# Learned estimates of DFT results (not simulated directly)

Calculations on an interstitial H atom (H_i) in Y2MoO6 (I41/acd) with ML-r2SCAN with HSE06 band edges (remark: further charges may be stable) yield a transition level ε(0/-) measured from the VBM of 3.52 eV.
With ML-DD-RSH-CAM, we obtain for a N-for-O substitution (N_O) in BaZnTe2O7 (Ama2) (remark: further charges may be stable) a transition level ε(0/-) measured from the VBM of 2.86 eV.
With ML-DD-RSH-CAM, we obtain for an O monovacancy (V_O) in CoNbO4 (C2/m) (remark: further charges may be stable) a transition level ε(0/-) measured from the VBM of 3.60 eV.
With ML-r2SCAN with HSE06 band edges, we obtain for a Ta-for-Mg substitution (Ta_Mg) in ordered Mg0.75Zn0.25S (P-43m) (remark: further charges may be stable) a transition level ε(0/-) measured from the VBM of 3.89 eV.
With ML-r2SCAN with HSE06 band edges, we obtain for an O monovacancy (V_O) in Cs2NaAs3O9 (P63/m) (remark: further charges may be stable) a transition level ε(0/-) measured from the VBM of 4.49 eV.
With ML-r2SCAN with HSE06 band edges, we obtain for H on O's site in ScNbO4 (P2/c) (remark: further charges may be stable) a transition level ε(0/-) measured from the VBM of 4.38 eV.
With ML-r2SCAN with HSE06 band edges, we obtain for Cl on O's site in NaCa2Si3O8(OH) (P-1) (remark: further charges may be stable) a transition level ε(0/-) measured from the VBM of 4.90 eV.
Calculations on Mg on Si's site in K2SiSe3 (P-1) with ML-r2SCAN+rVV10 with HSE06 band edges (remark: further charges may be stable) yield a transition level ε(0/-) measured from the VBM of 1.37 eV.
With ML-r2SCAN with HSE06 band edges, we obtain for an Ag monovacancy (V_Ag) in SeAg2GeS4 (P3121) (remark: further charges may be stable) a transition level ε(0/-) measured from the VBM of 0.16 eV.
Calculations on a N monovacancy (V_N) in LiNO3 (R-3) with ML-r2SCAN+rVV10 with HSE06 band edges (remark: further charges may be stable) yield a transition level ε(0/-) measured from the VBM of 3.74 eV.
With ML-hybrid DFT (HSE06), we obtain for Ta on Te's site in IrTaTeO6 (P-421m) (remark: further charges may be stable) a transition level ε(0/-) measured from the VBM of 2.03 eV.
Calculations on a C-for-P substitution (C_P) in CuP10 (P-1) with ML-r2SCAN+rVV10 with HSE06 band edges (remark: further charges may be stable) yield a transition level ε(0/-) measured from the VBM of 0.53 eV.
Calculations on a N-for-Te substitution (N_Te) in ordered Sn0.125Ge0.875Te (R3m) with ML-r2SCAN+rVV10 with HSE06 band edges (remark: further charges may be stable) yield a transition level ε(0/-) measured from the VBM of 0.00 eV.
With ML-DD-RSH-CAM, we obtain for a Te monovacancy (V_Te) in Au3NbTe4 (P-43m) (remark: further charges may be stable) a transition level ε(0/-) measured from the VBM of 1.09 eV.
Calculations on a Sb-for-Ge substitution (Sb_Ge) in SrGeAlP3 (Cm) with ML-r2SCAN with HSE06 band edges (remark: further charges may be stable) yield a transition level ε(0/-) measured from the VBM of 0.59 eV.
With ML-hybrid DFT (HSE06), we obtain for an Os monovacancy (V_Os) in NaOsO2F2 (P21/c) (remark: further charges may be stable) a transition level ε(0/-) measured from the VBM of 1.15 eV.
With ML-hybrid DFT (HSE06), we obtain for a Mg-for-Ga substitution (Mg_Ga) in CuGaSeS (I212121) (remark: further charges may be stable) a transition level ε(0/-) measured from the VBM of 0.04 eV.
With ML-r2SCAN+rVV10 with HSE06 band edges, we obtain for Cu vacancy in Cu3ScSe3 (R-3) (remark: further charges may be stable) a transition level ε(0/-) measured from the VBM of 0.00 eV.
Calculations on a C-for-N substitution (C_N) in Ca(N3)2 (P42/mcm) with ML-r2SCAN with HSE06 band edges (remark: further charges may be stable) yield a transition level ε(0/-) measured from the VBM of 1.73 eV.
Calculations on a P monovacancy (V_P) in ordered GaP0.125As0.875 (F-43m) with ML-r2SCAN with HSE06 band edges (remark: further charges may be stable) yield a transition level ε(0/-) measured from the VBM of 0.81 eV.
Calculations on a F-for-Se substitution (F_Se) in Y2Se3 (Fddd) with ML-r2SCAN+rVV10 with HSE06 band edges (remark: further charges may be stable) yield a transition level ε(0/-) measured from the VBM of 2.32 eV.
Calculations on a Mg-for-In substitution (Mg_In) in Ba2InO3F (P4/nmm) with ML-DD-RSH-CAM (remark: further charges may be stable) yield a transition level ε(0/-) measured from the VBM of 1.48 eV.
With ML-hybrid DFT (HSE06), we obtain for a Nb-for-Zr substitution (Nb_Zr) in In2ZrS5 (P-3m1) (remark: further charges may be stable) a transition level ε(0/-) measured from the VBM of 1.53 eV.
Calculations on Ti on Ta's site in CaBi2Ta2O9 (Cmc21) with ML-r2SCAN with HSE06 band edges (remark: further charges may be stable) yield a transition level ε(0/-) measured from the VBM of 0.82 eV.
With ML-r2SCAN with HSE06 band edges, we obtain for a Si-for-Ge substitution (Si_Ge) in CaLa2GeO6 (R-3) (remark: further charges may be stable) a transition level ε(0/-) measured from the VBM of 5.35 eV.
Calculations on Mn vacancy in MnFe3Te4 (Cm) with ML-r2SCAN with HSE06 band edges (remark: further charges may be stable) yield a transition level ε(0/-) measured from the VBM of 0.61 eV.
With ML-r2SCAN with HSE06 band edges, we obtain for a F monovacancy (V_F) in Cs2SnF4 (Cmcm) (remark: further charges may be stable) a transition level ε(0/-) measured from the VBM of 3.07 eV.
With ML-r2SCAN+rVV10 with HSE06 band edges, we obtain for S vacancy in CdZn4Se4S (Imm2) (remark: further charges may be stable) a transition level ε(0/-) measured from the VBM of 2.29 eV.
With ML-r2SCAN with HSE06 band edges, we obtain for a N-for-O substitution (N_O) in Ba2Ga6O11 (Pnnm) (remark: further charges may be stable) a transition level ε(0/-) measured from the VBM of 1.99 eV.
With ML-DD-RSH-CAM, we obtain for an Y-for-O substitution (Y_O) in AuOF (R-3) (remark: further charges may be stable) a transition level ε(0/-) measured from the VBM of 3.88 eV.
Calculations on a Si-for-vanadium substitution (Si_V) in LaV3O9 (P21/m) with ML-r2SCAN with HSE06 band edges (remark: further charges may be stable) yield a transition level ε(0/-) measured from the VBM of 1.56 eV.
With ML-hybrid DFT (HSE06), we obtain for a Pb-on-Se antisite defect (Pb_Se) in SePbS3 (Pnma) (remark: further charges may be stable) a transition level ε(0/-) measured from the VBM of 0.81 eV.